Output of a DFT surrogate for possibly hypothetical materials (not calculations)

When Fm3̄m ScS(100) on top of R3̄m Al₄C₃(0001), lattice match 2 is calculated with ML-r2SCAN+rVV10 (remark: this method failed a lab check), the separation work is 0.66 J/m2.
When Cmce FeSi2(201) on R-3m RbNdS2(10-11) is calculated with ML-r2SCAN+rVV10 (remark: this method failed a lab check), the separation work is 0.82 J/m2.
When R3̄m RbSmO₂(101̄1) on top of R3̄m SrZrN₂(101̄4) is calculated with ML-r2SCAN+rVV10 (remark: this method failed a lab check), the separation work is 0.72 J/m2.
We ran ML-r2SCAN+rVV10 on Fm3̄m NaBr(100) on top of Fm3̄m Cu(111), lattice match 3 (remark: this method failed a lab check) and found that its separation work is 0.60 J/m2.
When P63/mmc Mg(0001) on P-421m AgYTe2(001) is calculated with ML-r2SCAN+rVV10 (remark: this method failed a lab check), the separation work is 0.60 J/m2.
We ran ML-r2SCAN+rVV10 on Im3̄m Fe(110) on top of Ia3̄ Y₂O₃(110) (remark: this method failed a lab check) and found that its separation work is 1.46 J/m2.
When Pm3̄m SrHg(110) on top of I4/mcm KN₃(001) is calculated with ML-r2SCAN+rVV10 (remark: this method failed a lab check), the separation work is 0.65 J/m2.
We ran ML-r2SCAN+rVV10 on Fm-3m Al(111) on Pnnm FeAs2(101) (remark: this method failed a lab check) and found that its separation work is 2.31 J/m2.
We ran ML-r2SCAN+rVV10 on Pbcm TlF(100) on I-42d CuAlS2(110) (remark: this method failed a lab check) and found that its separation work is 0.25 J/m2.
We ran ML-r2SCAN+rVV10 on Fm3̄m Co(100) on top of P6̄m2 MoC(101̄1) (remark: this method failed a lab check) and found that its separation work is 4.43 J/m2.
When Fm-3m Al(111) on I-42d SiO2(101), fit 2 is calculated with ML-r2SCAN+rVV10 (remark: this method failed a lab check), the separation work is 1.83 J/m2.
We ran ML-r2SCAN+rVV10 on P6₃/mmc ZrNi₃(101̄0) on top of I4₁/amd Sn(101) (remark: this method failed a lab check) and found that its separation work is 3.07 J/m2.
We ran ML-r2SCAN+rVV10 on Fm3̄m SrS(100) on top of Im3̄m Nb(110) (remark: this method failed a lab check) and found that its separation work is 1.29 J/m2.
When Fm-3m TiN(100) on P312 SrGeTeO6(11-22) is calculated with ML-r2SCAN+rVV10 (remark: this method failed a lab check), the separation work is 2.13 J/m2.
When P4₂/nmc ZrO₂(100) on top of I4/mcm KN₃(112) is calculated with ML-r2SCAN+rVV10 (remark: this method failed a lab check), the separation work is 0.92 J/m2.
When Pbam Y₄C₅(100) on top of P3₂21 SiO₂(011̄1) is calculated with ML-r2SCAN+rVV10 (remark: this method failed a lab check), the separation work is 2.10 J/m2.
We ran ML-r2SCAN+rVV10 on Pnma Ir₃Si₄(100) on top of P4₂/mnm SnO₂(110), lattice match 2 (remark: this method failed a lab check) and found that its separation work is 2.25 J/m2.
We ran ML-r2SCAN+rVV10 on Fm3̄m KI(110) on top of P4̄m2 CdZnTe₂(100) [zincblende (110)] (remark: this method failed a lab check) and found that its separation work is 0.33 J/m2.
We ran ML-r2SCAN+rVV10 on I4/mcm Ir₃Si(110) on top of Fm3̄m CdF₂(110) (remark: this method failed a lab check) and found that its separation work is 1.51 J/m2.
We ran ML-r2SCAN+rVV10 on I4/mcm Pt₃Ge(112) on top of P6₃/mmc Ti(101̄0) (remark: this method failed a lab check) and found that its separation work is 5.65 J/m2.
When Fd-3m SrPd2(100) on F-43m TiNiSn(110) is calculated with ML-r2SCAN+rVV10 (remark: this method failed a lab check), the separation work is 2.55 J/m2.
When Fd3̄m LiGa(111) on top of P4₂/mnm MgF₂(100) is calculated with ML-r2SCAN+rVV10 (remark: this method failed a lab check), the separation work is 0.47 J/m2.
We ran ML-r2SCAN+rVV10 on I-42d ZnSnSb2(100) on P4mm CaTiO3(100) (remark: this method failed a lab check) and found that its separation work is 0.42 J/m2.
We ran ML-r2SCAN+rVV10 on P4₂/mnm TiO₂(110) on top of P2₁/c As₂Se₃(010) (remark: this method failed a lab check) and found that its separation work is 0.30 J/m2.
We ran ML-r2SCAN+rVV10 on P2/c ZnWO₄(010) on top of Fdd2 Sr₃P₄(110) (remark: this method failed a lab check) and found that its separation work is 0.86 J/m2.
When R-3m PdCoO2(0001) on Pm-3m TiRe(110) is calculated with ML-r2SCAN+rVV10 (remark: this method failed a lab check), the separation work is 5.94 J/m2.
When Fm3̄m Al(111) on top of R3m NiS(022̄1) is calculated with ML-r2SCAN+rVV10 (remark: this method failed a lab check), the separation work is 1.99 J/m2.
We ran ML-r2SCAN+rVV10 on P21/c BaO2H2(10-1) on P42/nmc ZrO2(100), fit 2 (remark: this method failed a lab check) and found that its separation work is 1.49 J/m2.
When Pm3̄m ScRh₃(110) on top of R3̄m KLaO₂(101̄4) is calculated with ML-r2SCAN+rVV10 (remark: this method failed a lab check), the separation work is 1.55 J/m2.
We ran ML-r2SCAN+rVV10 on C2/c Y₂MoO₆(010) on top of Pnma Sr₂Si(001) (remark: this method failed a lab check) and found that its separation work is 1.24 J/m2.
We ran ML-r2SCAN+rVV10 on P4₁2₁2 MgAs₄(100) on top of Pnma CaTiO₃(001) (remark: this method failed a lab check) and found that its separation work is 0.66 J/m2.
We ran ML-r2SCAN+rVV10 on P63/mmc Zr2InN(0001) on Im-3m Ta(100), fit 4 (remark: this method failed a lab check) and found that its separation work is 3.92 J/m2.